# Learned estimates of DFT results for real and hypothetical materials

With ML-r2SCAN, we obtain for LaIr$_2$ deposited on InP (110) an interfacial energy per unit area (γ$_{int}$) of 0.00 J/m2.

With ML-r2SCAN, we obtain for TaNi2 on GaN(10-10) an interfacial energy per unit area (γ$_{int}$) of 1.56 J/m2.

Calculations on Hf$_3$Ge$_2$ deposited on O-terminated diamond (111) with ML-r2SCAN yield an interfacial energy per unit area (γ$_{int}$) of -5.90 J/m2.

With ML-r2SCAN, we obtain for TaN on Ge(001) an interfacial energy per unit area (γ$_{int}$) of -0.15 J/m2.

With ML-r2SCAN, we obtain for V$_4$As$_3$ deposited on Ge (111) an interfacial energy per unit area (γ$_{int}$) of 1.07 J/m2.

Calculations on CuSe$_2$ deposited on Si (110), with Ga segregation with ML-r2SCAN yield an interfacial energy per unit area (γ$_{int}$) of 0.10 J/m2.

Calculations on Gd$_3$Si$_5$ deposited on 6H-SiC (000$\bar{1}$) with ML-r2SCAN yield an interfacial energy per unit area (γ$_{int}$) of 1.77 J/m2.

With ML-r2SCAN, we obtain for ScSb deposited on Si (111), with Mo segregation an interfacial energy per unit area (γ$_{int}$) of 0.73 J/m2.